Estimates, from a fitted model

Columns: ML-estimated volume per atom [Å³ per atom]; ML-estimated enthalpy of formation ΔH_f [eV/at.]; ML-estimated shear modulus G [GPa]; ML-estimated melting point [kelvin]
K4HgSb2: 43.1, -0.50, 6.4, 885
EuIn2Ni2As4: 20.6, -0.54, 33.8, 1205
Ca2MnInO6: 11.61, -2.5, 73, 1847
Rb2NbAs2O8: 17.04, -2.1, 22.3, 1188
BeAg4Si2S7: 19.73, -0.61, 19.9, 1152
Sr6Al3Cu7Se6S4: 21.2, -1.3, 31.6, 1424
Sc3ZnN: 16.61, -1.1, 89, 1852
Sr0.5Ti0.99Mn0.01Pb0.5O3: 12.24, -3.0, 75, 1713
Fd-3m Ti3Ag3C: 15.18, -0.36, 62, 1633
BaYb2MnO5: 13.73, -3.2, 58, 1997
Ca0.67Sr0.33MnO3: 10.68, -2.6, 104, 1880
orthorhombic SrBaGe (Pnma, #62): 36.1, -0.60, 15.4, 1395
Eu5Cd3: 35.7, -0.33, 13.1, 924
TbCuGa5O10: 11.08, -2.3, 66, 1801
SrRh2NiO5: 11.58, -1.5, 55, 1671
Cs3CaBiAs4O14: 18.02, -1.9, 22.3, 1229
Fm-3m SrS0.25O0.75: 19.72, -2.9, 46.6, 2411
Cmcm Na6Eu5Sn9: 30.4, -0.52, 16.5, 989
Rb2MgP2MoO10: 14.98, -2.5, 31.7, 1167
RhYSi: 17.84, -1.1, 67, 2021
Cs2V2CuP2O12: 15.45, -2.3, 23.3, 1145
Ca2TiGe2O8: 12.81, -2.8, 32.2, 1577
MgH7C3NO6: 10.13, -1.1, 11.7, 518
ZrC3H8OCl6: 16.08, -0.8, 4.64, 404
AgPt2As2: 17.16, -0.28, 34.5, 1155
SrLi8CuSi4: 16.65, -0.29, 36.8, 1106
VCdH16Br5O6: 13.22, -0.9, 7.8, 496
ErAsH5CO7: 10.50, -1.6, 19.0, 722
Pt2Mg3Si3O12: 10.36, -2.5, 78, 1696
CeTa3V8O7: 12.16, -1.8, 101, 2160
Ba2GdFeCu2O8: 13.06, -2.3, 64, 1592
CdHg(OCN)4: 14.76, -0.40, 10.6, 615